At the ML-r²SCAN shifted to the HSE06 gap level, CaGeP2 (C2/c) shows a threshold energy for direct absorption of 1 per micrometer of 1.94 eV.
According to ML-r2SCAN meta-GGA, YCu₂Zn₉ (I4₁/amd) has an ε2^inter(3 eV) of 18.5.
At the ML-r2SCAN meta-GGA level, K2SrNb2O7 (C2/c) shows a polaron binding energy for electrons of 206 meV.
According to ML-r2SCAN meta-GGA, Ca3Rh2Ga (Cmmm) has a C33 of 90 GPa.